Approximate values: calculated results with some random noise added.

If approximate r2SCAN+rVV10 with HSE06 band edges is used for PtTe2/PdSe2 bilayer, the resulting electron barrier from the lower sheet into the upper is -0.2 eV.
The approximate HSE06 + spin-orbit coupling value of the electron barrier from the first layer into the second for GaAs/GaSb0.1875As0.8125, coherently strained to (001)-oriented GaAs is about 0.1 eV.
Estimated shift of the electron barrier for an amorphous Ti0.50(Si,Ge)0.50 contact to Si0.5Ge0.5 with P replacing Ge at film site 11 (neighbors: 6 Ti + 2 Si, sample 10) (approximate r2SCAN (Ansatz, on VASP's structure)): about 0.02 eV.
Entry for the Se-doped a-Co0.50Si0.50/Si contact (sample 2, dopant on Si site 1 in plane 2, with 4 Si neighbors): approximate HSE06 + spin-orbit coupling shift of the electron barrier = about -0.84 eV.
